| Crystal | Symmetry | Method | Interband ε2 (0.75 eV) |
|---|---|---|---|
| Ga<sub>2</sub>CrTe<sub>4</sub> | P-3m1, no. 164 | ML-r2SCAN+rVV10 | 4.77 |